Task: estimate the ML-DFT (r2SCAN) result for La9Al3S2 (space group C2/m, no. 12).
Answer: heat of formation -0.82 eV atom⁻¹

Task: estimate the ML-DFT (r2SCAN) result for Ta2Ti9AlSi3N3 (space group Pnma, no. 62).
Answer: heat of formation -1.07 eV atom⁻¹